Estimated by a model fitted to DFT

Task: estimate the ML-predicted hybrid DFT (HSE06) result for Cu on Hf's site next to Ta on Hf's site in monoclinic HfO2 [P21/c].
Answer: binding energy of the complex for Cu_{Hf}[−] + Ta_{Hf}[+] → (Cu_{Hf}-Ta_{Hf})[0] (positive = bound) 0.47 eV